# Approximate values from a learned model for known or invented materials (not first-principles results)

Calculations on Sr3AsP (P63mc, hexagonal) with ML-r2SCAN + spin-orbit coupling yield a valence spin splitting of 0.00 meV. Calculations on the thallium scandium sulfide TlSc5S8 (C2/m, monoclinic) with ML-r2SCAN + spin-orbit coupling yield a valence spin splitting of 0.00 meV. Calculations on the sodium bismuth selenide NaBiSe2 (C2/c, monoclinic) with ML-r2SCAN + spin-orbit coupling yield a valence spin splitting of 0.00 meV. Calculations on In4P2Te2Se (Imm2, orthorhombic) with ML-r2SCAN + spin-orbit coupling yield a valence spin splitting of 0.07 meV. With ML-r2SCAN + spin-orbit coupling, we obtain for C5H15IO7P2 (P-1, triclinic) a valence spin splitting of 0.00 meV. With ML-r2SCAN + spin-orbit coupling, we obtain for Sb3AsS6 (Cm) a valence spin splitting of 6.00 meV. With ML-r2SCAN + spin-orbit coupling, we obtain for CsK2Ni2Cl7 (I4/mmm) a valence spin splitting of 0.00 meV. With ML-r2SCAN + spin-orbit coupling, we obtain for Ba2YThNb2P2Se16 (P-1, triclinic) a valence spin splitting of 0.00 meV. With ML-r2SCAN + spin-orbit coupling, we obtain for Si4Ag8HgSb16Pb3 (P63, hexagonal) a valence spin splitting of 20.10 meV. With ML-r2SCAN + spin-orbit coupling, we obtain for Rb2CaSnO4 (I-4) a valence spin splitting of 0.11 meV. With ML-r2SCAN + spin-orbit coupling, we obtain for Na4Ge2Te5 (P-1, triclinic) a valence spin splitting of 0.00 meV. Calculations on PrCuSeS (P21/c) with ML-r2SCAN + spin-orbit coupling yield a valence spin splitting of 0.00 meV.